Every entry in this file is a machine-learned estimate of what the listed functional would return, not a calculated or measured result. Some random noise has been added.

Q: What is the ML-HSE06 overall binding energy for the Zn2As2V complex in diamond cubic Si (Fd-3m) (remark: all defects neutral)? A: 7.1 eV.
For reference, the ML-HSE06 binding energy (positive if they attract) (between neutral defects) for O on Si's site next to interstitial Mo in diamond cubic Si (Fd-3m) is about 2.1 eV.
The ML-HSE06 functional places the binding energy (positive if they attract) (between neutral defects) for Mo on a lattice site paired with Cl in an interstitial position (Mo(Ge)–Cl(i)) in α-Ge at 0.91 eV.
If you need the binding energy (energy cost of separating the pair) for neutral pair from neutral constituents for S on Si's site next to interstitial Ru in diamond cubic Si (Fd-3m), ML-HSE06 gives 1.42 eV.
Within ML-HSE06, the association energy (positive if bound) for neutral pair from neutral constituents for the cadmium-platinum pair (Cd<sub>Si</sub>–Pt<sub>Si</sub>) in diamond cubic silicon (Fd-3m) comes to about 0.6 eV.
Turning to the complex formed by a chromium substitutional and an aluminum substitutional in diamond-cubic Ge, the ML-HSE06 binding energy (positive if they attract) (between neutral defects) amounts to 0.02 eV.
In the case of W at an interstitial site adjacent to Ti at a substitutional site in diamond cubic Si (Fd-3m), the binding energy for neutral pair from neutral constituents (positive if bound) from ML-HSE06 is 1.44 eV.
